crystal & space group & functional & conduction-band spin-splitting constant α [eV Å] \\
\hline
NaTl₅Br₆ & C2/m, No. 12 & ML-r²SCAN + spin-orbit coupling & 0.0000 \\
Sr4SbAsI2 & P2/m & ML-r²SCAN + spin-orbit coupling & 0.0000 \\
Ag₂GeO₂H₂ & C2/m, No. 12 & ML-r²SCAN + spin-orbit coupling & 0.0000 \\
GaPO₄ & I4₁md, No. 109 & ML-r²SCAN + spin-orbit coupling & 0.0467 \\
C₁₁H₁₁F₃Cl₂O₄S & P-1, No. 2 & ML-r²SCAN + spin-orbit coupling & 0.0000 \\
NbFr₃F₈ & C222, No. 21 & ML-r²SCAN + spin-orbit coupling & 0.0640 \\
ZrSc₂O₅ & Cmc2₁, No. 36 & ML-r²SCAN + spin-orbit coupling & 0.0704 \\
Rb2NaYF6 & Fm-3m & ML-r²SCAN + spin-orbit coupling & 0.0000 \\